Estimated by a model fitted to DFT

When the (Mg_Si + O_Si) complex in 4H-SiC (P6_3mc) is calculated with surrogate HSE06 (remark: shallow levels aren't counted), the transition level below conduction band (0/-1) is 1.58 eV.